Machine-learning estimates, not calculations

TmAu(110) grown on Ba$_2$CaWO$_6$(112) by surrogate r²SCAN+rVV10 (remark: this method failed a lab check: work of separation) → work of separation 1.9 J/m²
LaSe(100) grown on SrZrN$_2$(10$\bar{1}$4) by surrogate r²SCAN+rVV10 (remark: this method failed a lab check: work of separation) → work of separation 0.75 J/m²
Pd(100) grown on Nb$_3$Au(100) by surrogate r²SCAN+rVV10 → work of separation 4.82 J/m²
Ni$_3$S$_2$(01$\bar{1}$2) grown on BaSnO$_3$(100) by surrogate r²SCAN+rVV10 (remark: this method failed a lab check: work of separation) → work of separation 2.06 J/m²
TlBiTe$_2$(0001) grown on BaMg$_2$P$_2$(0001) by surrogate r²SCAN+rVV10 → work of separation 0.46 J/m²
ZrS$_2$(0001) grown on Xe(100) by surrogate r²SCAN+rVV10 → work of separation 0.14 J/m²
TiTc(100) grown on BaO$_2$(110) by surrogate r²SCAN+rVV10 (remark: this method failed a lab check: work of separation) → work of separation 4.96 J/m²
Ir$_2$P(110) grown on Sr$_2$B$_2$O$_5$(001) by surrogate r²SCAN+rVV10 (remark: this method failed a lab check: work of separation) → work of separation 1.06 J/m²